Estimates for ideal, clean interfaces

With surrogate r²SCAN+rVV10, we obtain for the CoSi2(111)/Os(0001) interface a work of separation of 4.3 J/m².

With surrogate r²SCAN+rVV10, we obtain for the Cs(110)/LaGa2(10-12) interface a work of separation of 0.8 J/m².

Calculations on the LuRh2(111)/SrSb2O6(11-20) interface with surrogate r²SCAN+rVV10 (remark: this method failed a lab check: work of separation) yield a work of separation of 4 J/m².

With surrogate r²SCAN+rVV10, we obtain for R3m RbIO3(11-20) on R-3m RbLaO2(10-14) a work of separation of 0.6 J/m².

Calculations on the YPt3(100)/NaF(100) interface with surrogate r²SCAN+rVV10 (remark: this method failed a lab check: work of separation) yield a work of separation of 0.6 J/m².

Calculations on P63/mmc RhTe(10-11) on Cmcm La3TaO7(001) with surrogate r²SCAN+rVV10 (remark: this method failed a lab check: work of separation) yield a work of separation of 1.2 J/m².

With surrogate r²SCAN+rVV10, we obtain for the MnPt(101)/AgInO2(11-20) interface (remark: this method failed a lab check: work of separation) a work of separation of 1.8 J/m².

Calculations on the Mg3NF3(100)/VFeSb(110) interface with surrogate r²SCAN+rVV10 yield a work of separation of 1.1 J/m².